Surrogate-model predictions

Q: What does surrogate r2SCAN+rVV10 give for Fm-3m Yb(111) on P63/mmc MoS2(0001) (remark: this method failed a lab check: work of separation)?
A: The work of separation is 1.36 J/m2.

Q: What does surrogate r2SCAN+rVV10 give for rock-salt LiF(100) deposited on tetragonal InPS4(100)?
A: The work of separation is 0.16 J/m2.